| Formula | Space group | Theory | Result |
|---|---|---|---|
| Mg2SiB48C2 | C222, No. 21 | ML-r2SCAN meta-GGA | vibrational contribution to the free energy at 600 K 87 meV atom⁻¹ |
| TlCuS4 | P212121 | ML-r2SCAN+rVV10 and r2SCAN | largest longitudinal component of the piezoelectric stress tensor in any direction 0.16 C/m² |